{"formula": "MgScCr8", "sg": "P4_2/mcm, tetragonal", "xc": "ML-r2SCAN", "cohesive energy [eV/atom]": 3.33}
{"formula": "HfV4C4", "sg": "P6_3/mmc, hexagonal", "xc": "ML-r2SCAN", "cohesive energy [eV/atom]": 6.76}
{"formula": "ordered BaCaMg0.25Cd0.75MoO6", "sg": "C2, monoclinic", "xc": "ML-r2SCAN", "cohesive energy [eV/atom]": 5.42}
{"formula": "Ti2NiGe2", "sg": "C2/m, monoclinic", "xc": "ML-r2SCAN", "cohesive energy [eV/atom]": 4.96}
{"formula": "Cu2ZrGa", "sg": "Fm-3m, cubic", "xc": "ML-r2SCAN+rVV10", "cohesive energy [eV/atom]": 4.69}
{"formula": "Sr2RhIr", "sg": "Cm, monoclinic", "xc": "ML-r2SCAN+rVV10", "cohesive energy [eV/atom]": 4.56}
{"formula": "MgV4Ti5", "sg": "P4/mmm, tetragonal", "xc": "ML-r2SCAN", "cohesive energy [eV/atom]": 4.38}
{"formula": "Pd4B3Si", "sg": "Im-3m", "xc": "ML-r2SCAN", "cohesive energy [eV/atom]": 4.93}
{"formula": "Pt2Mg5", "sg": "Cccm", "xc": "ML-r2SCAN", "cohesive energy [eV/atom]": 3.53}
{"formula": "K5CuP2", "sg": "P6_3/mmc, hexagonal", "xc": "ML-r2SCAN+rVV10", "cohesive energy [eV/atom]": 2.40}
{"formula": "La2Au3GaZn4", "sg": "P-4m2", "xc": "ML-r2SCAN", "cohesive energy [eV/atom]": 3.28}
{"formula": "Ag5S", "sg": "Cmmm, orthorhombic", "xc": "ML-r2SCAN", "cohesive energy [eV/atom]": 2.87}
{"formula": "ErAgSn", "sg": "P6_3mc, hexagonal", "xc": "ML-r2SCAN+rVV10", "cohesive energy [eV/atom]": 4.39}
{"formula": "Mg3Ta12Nb4Rh8", "sg": "C2/m", "xc": "ML-r2SCAN", "cohesive energy [eV/atom]": 6.72}
{"formula": "CsHoCoSe3", "sg": "Cmcm, orthorhombic", "xc": "ML-r2SCAN", "cohesive energy [eV/atom]": 4.34}
{"formula": "Sc5PdZn4", "sg": "P4/mmm", "xc": "ML-r2SCAN", "cohesive energy [eV/atom]": 3.52}
{"formula": "Co9Ni2Si26", "sg": "P-3m1, trigonal", "xc": "ML-r2SCAN", "cohesive energy [eV/atom]": 5.05}
{"formula": "BaSc2SnTe2S4", "sg": "Pna2_1, orthorhombic", "xc": "ML-r2SCAN+rVV10", "cohesive energy [eV/atom]": 4.74}
{"formula": "ordered Cs0.5Li0.5H", "sg": "P4/nmm, tetragonal", "xc": "ML-r2SCAN", "cohesive energy [eV/atom]": 2.10}
{"formula": "Na2CdTiO4", "sg": "I-4m2", "xc": "ML-r2SCAN", "cohesive energy [eV/atom]": 4.65}
{"formula": "Cs2KAgH6", "sg": "Fm-3m", "xc": "ML-r2SCAN", "cohesive energy [eV/atom]": 2.03}
{"formula": "Y8AsBi5", "sg": "I-4, tetragonal", "xc": "ML-r2SCAN+rVV10", "cohesive energy [eV/atom]": 4.65}
{"formula": "Ca2AuNbO6", "sg": "P2_1/m, monoclinic", "xc": "ML-r2SCAN", "cohesive energy [eV/atom]": 5.58}
{"formula": "ScAl4", "sg": "I4/mmm, tetragonal", "xc": "ML-r2SCAN", "cohesive energy [eV/atom]": 3.92}
{"formula": "Al15Cr9In5Si6", "sg": "P6_3/mmc, hexagonal", "xc": "ML-r2SCAN", "cohesive energy [eV/atom]": 3.65}
{"formula": "Ba8Ca2Mg", "sg": "C2/m", "xc": "ML-r2SCAN", "cohesive energy [eV/atom]": 2.01}
{"formula": "MgN4Au5", "sg": "R-3m", "xc": "ML-r2SCAN+rVV10", "cohesive energy [eV/atom]": 3.71}
{"formula": "SiO(MoO4)", "sg": "C2/c", "xc": "ML-r2SCAN+rVV10", "cohesive energy [eV/atom]": 6.00}
{"formula": "Si3Fe4", "sg": "P4/mmm, tetragonal", "xc": "ML-r2SCAN", "cohesive energy [eV/atom]": 4.80}
{"formula": "NbAgSn11", "sg": "C2/m", "xc": "ML-r2SCAN", "cohesive energy [eV/atom]": 3.35}
{"formula": "Ba3SrPt", "sg": "C2/m, monoclinic", "xc": "ML-r2SCAN+rVV10", "cohesive energy [eV/atom]": 3.39}
{"formula": "BAl7Sb8", "sg": "F-43m, cubic", "xc": "ML-r2SCAN+rVV10", "cohesive energy [eV/atom]": 3.52}